Properties predicted by machine learning for possibly hypothetical materials (not calculations):

When Al2GeV [#38] is calculated with ML-r2SCAN, the estimated band gap Eg is 0.0 eV.